{"formula": "SrPrZn2TeAsS2", "sg": "P-1", "xc": "ML-HSE06 hybrid DFT", "optical permittivity ε_opt": 7.14}
{"formula": "In2WO6", "sg": "P42/mnm", "xc": "ML-r2SCAN meta-GGA", "clamped-ion permittivity ε_∞ computed with the r2SCAN functional": 5.01}
{"formula": "LiAgIn2Te4", "sg": "I-4, No. 82", "xc": "ML-r2SCAN meta-GGA", "clamped-ion permittivity ε_∞ computed with the r2SCAN functional": 7.69}
{"formula": "Ra2SrMoO6", "sg": "C2/m", "xc": "ML-HSE06 hybrid DFT", "optical permittivity ε_opt": 4.20}
{"formula": "Sr2CdSbN", "sg": "Cmc2_1, No. 36", "xc": "ML-HSE06 hybrid DFT", "optical permittivity ε_opt": 8.4}
{"formula": "Hf2N2S", "sg": "P-3m1", "xc": "ML-HSE06 hybrid DFT", "optical permittivity ε_opt": 7.53}
{"formula": "Ba2AlSn2Bi4S13", "sg": "Pma2", "xc": "ML-r2SCAN meta-GGA", "clamped-ion permittivity ε_∞ computed with the r2SCAN functional": 7.95}
{"formula": "CsRbMgBe25Te27", "sg": "P-62m", "xc": "ML-r2SCAN meta-GGA", "optical permittivity ε_opt": 6.23}
{"formula": "RbNbB2O6", "sg": "Pmn2_1, No. 31", "xc": "ML-HSE06, on the structure from PBE0", "ion-clamped dielectric constant from the HSE06 hybrid functional": 2.96}
{"formula": "C12H8O2N4", "sg": "C2/m", "xc": "ML-HSE06 hybrid DFT", "optical permittivity ε_opt": 3.05}
{"formula": "Al2Pt2SnSi2O13", "sg": "P312", "xc": "ML-r2SCAN meta-GGA", "optical permittivity ε_opt": 4.44}
{"formula": "YTa2NbO6", "sg": "Pm", "xc": "ML-HSE06 hybrid DFT", "optical permittivity ε_opt": 7.61}
{"formula": "Rb2Mn3S4", "sg": "Ibam, No. 72", "xc": "ML-HSE06 hybrid DFT", "optical permittivity ε_opt": 4.18}
{"formula": "H20C14N2O3", "sg": "Pca2_1, No. 29", "xc": "ML-HSE06 hybrid DFT", "optical permittivity ε_opt": 2.55}
{"formula": "SrBe5Cd3O9", "sg": "P-1, No. 2", "xc": "ML-r2SCAN meta-GGA", "optical permittivity ε_opt": 3.69}
{"formula": "NaSrHgAlS4", "sg": "C2", "xc": "ML-r2SCAN meta-GGA", "clamped-ion permittivity ε_∞ computed with the r2SCAN functional": 4.89}